Machine-learning estimates, not calculations

1. monoclinic hafnium oxide, Co at an interstitial site paired with an O self-interstitial (Co(i)–O(i)): ML-predicted hybrid DFT (HSE06) pair binding energy (isolated defects minus complex) for E_F at the CBM 0.12 eV
2. zinc-blende GaAs (space group F-43m), Cu on Ga's site next to W on Ga's site: ML-hybrid DFT (HSE06) pair binding energy (isolated defects minus complex) for Cu(Ga)[−] + W(Ga)[+] → (Cu(Ga)–W(Ga))[0] 0.97 eV
3. ZnTe (space group F-43m), F on Te's site next to Sc on Zn's site: estimated hybrid DFT (HSE06) pair binding energy (isolated defects minus complex) for F(Te)[−] + Sc(Zn)[−] → (F(Te)–Sc(Zn))[2−] 0.76 eV
4. bixbyite indium oxide (space group Ia-3, no. 206), Ag substitutional on In paired with Cu at an interstitial site (Ag(In)–Cu(i)): ML-estimated hybrid DFT (HSE06) pair binding energy (isolated defects minus complex) for Ag(In)[2−] + Cu(i)[2+] → (Ag(In)–Cu(i))[0] 2.39 eV